Machine-learning estimates, not calculations

Calculations on Fm-3m Fe3Si(111) on P-6m2 WN(0001) with surrogate r2SCAN+rVV10 yield a work of interfacial separation of 5.4 J m⁻².